Values estimated by a neural network for materials that may not exist (not simulated directly):

[ML-r2SCAN] Pb2Bi2Y8CN4 in #156: interband ε2 (5 eV) = 7.13
[ML-r2SCAN] NiTi10As5 in #97: elastic constant (C44) = 74.8 GPa
[ML-r2SCAN] MnMgAs4 in #29: size of the spin polarisation at Fermi level = 0.4 %
[ML-r2SCAN] Au48Rh7IrTi8 in #160: interband ε2 (1 eV) = 47.0